Formula; Symmetry; Functional; Result
FrCsInGaH8; Pnma; ML-HSE06; predicted Eg (with SOC) 5.27 eV
BaMnH9; Pma2; ML-HSE06; predicted SOC-corrected minimum direct gap 4.51 eV